A fitted model's guesses for possibly hypothetical materials

When AlGa$_{4}$Pd$_{3}$Y$_{2}$ (space group P$\bar{4}$m2) is calculated with ML-r2SCAN meta-GGA, the visible transmittance T$_{vis}$ at a film thickness of 10 nm is 38.6 %.

We ran ML-DFT (PBEsol) on GdSrAs (space group I4/mmm) and found that its absolute spin polarisation at the Fermi level is 35.4 %.

When Mn$_{3}$Tl$_{2}$CsCl$_{9}$ (space group R$\bar{3}$m) is calculated with ML-r2SCAN+U+rVV10, the spin-wave bandwidth is 10.7 meV.

We ran ML-r2SCAN meta-GGA on barium rhodate (BaRhO$_{3}$) (space group P6$_{3}$/mmc) and found that its vibrational contribution to the free energy at 600 K is -80 meV per atom.